A fitted model's guesses for materials that may not exist:

ML-r2SCAN+rVV10 gives Pm-3n Mo3Si(111) deposited on R-3c LaAlO3(01-12) (remark: this method failed a lab check) a work of separation of 2.18 J/m².

ML-r2SCAN+rVV10 gives Ca6Zr3Ge2Pb9O25 (P21/c) a mean electron effective mass of 0.60 electron masses.

ML-r2SCAN+rVV10 with HSE06 band edges predicts that a Br(Se) center in SrSe (Fm-3m) (remark: further charges may be stable) has a transition level above valence band (+1/0) of 3.02 eV.

ML-r²SCAN gives the CuPt3Pb2O10 (0001) surface (R3m) a work function of 5.52 eV.

ML-r2SCAN+rVV10 predicts that the Hf2S (001) surface (P4/nmm) has a work function of 3.70 eV.

ML-r2SCAN with HSE06 band edges predicts that TiRu on GaP(001) (remark: this method failed a lab check) has an electron barrier of 1.03 eV.

ML-r²SCAN predicts that Zn and Rh on each other's sites in ZrRhZn (P63/mmc) (charge: 0) has an energy to exchange two nearby atoms of 0.75 eV.

ML-r²SCAN gives Sc4Pt5Ag (Cccm) a formation energy of -1.13 eV per atom.

ML-r2SCAN+rVV10 predicts that K2Li4AsP (Pmm2) has a formation energy of -0.68 eV per atom.

ML-r²SCAN gives Bi2CuTaO6 (P21/c) a static dielectric constant of 76.

ML-r2SCAN with HSE06 band edges predicts that a V(O) center in Y2Si2O7 (Fd-3m) (remark: further charges may be stable) has a transition level above valence band (+1/0) of 4.33 eV.

ML-r²SCAN gives Sr2PdRh2 (C2/c) an estimated band gap of 0.00 eV.

ML-HSE gives Eu9NpIn5O24 (I-43m) an estimated band gap of 2.49 eV.

ML-r²SCAN predicts that NH4In8(PH4)I10 (P-4) has an electronic permittivity by r2SCAN of 6.41.

ML-HSE06 + SOC gives Cd0.9375Mg0.0625Se0.5625Te0.4375/AlAs0.375Sb0.625 on CdS0.4375Te0.5625(001) (remark: this method failed a lab check) a hole barrier from the first layer into the second of -0.65 eV.

ML-r2SCAN with HSE06's shift gives glassy Ge–Te–Se (28 at.% Ge, 37 at.% Te and 35 at.% Se) (remark: a learned potential made the glass; this method failed a lab check) an estimated Tauc gap of 0.87 eV.

ML-HSEsol predicts that Cu2MgGeTe4 (I-42m) has an electronic permittivity of 10.0.

ML-r²SCAN predicts that a dilute Al solute in V (Pm-3n) has a heat of solution from its element of -0.69 eV.

ML-r²SCAN predicts that a neutral P vacancy in Na5Cr2PO2F18 (P21) (P-rich) has a formation energy of 13.21 eV.

ML-r2SCAN+U predicts that the La_Mo–Mo_La double antisite in La3MoO7 (P212121) (charge: 0) has an energy to exchange two nearby atoms of 2.59 eV.

ML-r²SCAN gives melt-quenched amorphous Ni–Zn (56 at.% Ni and 44 at.% Zn) (remark: a learned potential made the glass) a formation energy of -0.09 eV/atom.

ML-r2SCAN+rVV10 gives a neutral Te vacancy in RhTiTe (P21) (Te-rich) a formation energy of 3.47 eV.

ML-HSE gives the C14H14Br2O2Se (01-1) surface (P-1) (from the bulk band edges) an ionization potential of 5.91 eV.

ML-HSE06 + SOC predicts that InGaAs (In content 87.5%)/HgMgSe (Hg content 50%) on In0.75Al0.25As(001) (remark: this method failed a lab check) has an electron barrier from the first layer into the second of 0.19 eV.